Estimates, from a fitted model

ML-estimated cell parameter c [nm]:
BaHfSi3S9 (P-6c2): 1.032
Sr$_{3}$TeBi$_{2}$O$_{9}$ (P-3c1): 1.360
tin ditelluride (P-3m1): 0.641
SmCo3Ga4O12 (R32): 1.142
CaAlGeH (P3m1): 0.4702
NdGeH$_{3}$SO$_{7}$ (P4$_{1}$): 0.985
rubidium hexafluorostannate(IV) (P-3m1): 0.4713
Cu(ZnSb)$_{2}$ (P-3m1): 0.960
MnNbS$_{2}$O$_{6}$ (R3c): 1.243
BDy₃MoO₉ (P6₃): 0.567
Mn0.85Ba0.15Te (P63/mmc): 1.104
lanthanum gallium chromium sulfide (La$_{4}$GaCrS$_{9}$) (P4$_{3}$2$_{1}$2): 0.868
HSiAl$_{14}$Fe$_{5}$O$_{28}$ (P-3m1): 0.839
Bi$_{2}$IInO$_{4}$ (P4/mmm, #123): 0.906
aluminum tin germanide (AlSnGe) (P-62c): 0.693
Yb$_{6}$Co$_{43}$Mo$_{4}$ intermetallic (P6$_{3}$/mcm): 0.4988
lithium cobalt oxide (Li$_{3}$Co$_{5}$O$_{8}$) (R-3m): 1.249
Zr$_{0.6}$Hf$_{0.4}$ intermetallic (P6$_{3}$/mmc): 0.722
erbium molybdenum carbide (ErMo$_{2}$C$_{2}$) (P4/m): 0.797
Al$_{8}$O$_{3}$Cl$_{4}$ (R3m): 1.880
RbSbTeO (R-3m): 1.591
Ho2BiS2 (I4/mmm): 1.477
KTi3F9 (P-31m): 0.748
ordered Na$_{0.5}$Li$_{2.5}$Si$_{2}$ (R3m): 1.599
lithium scandium cobalt fluoride (LiScCoF$_{6}$) (P4$_{2}$/mnm): 0.928
Y$_{0.4}$Pd$_{0.6}$ intermetallic (P6$_{3}$/mmc): 0.903
gold antimonide (Au$_{2}$Sb) (I4/mmm): 0.810
Na3YV2S8 (P-3m1): 0.945
EuNiAsF (P4/nmm): 0.908
ErCu6Si4 (P-6m2): 0.627
B₂DyNi₂Sn (I4/mmm): 0.971
indium chromium tungsten sulfide (InCrWS$_{6}$) (P-31c): 1.319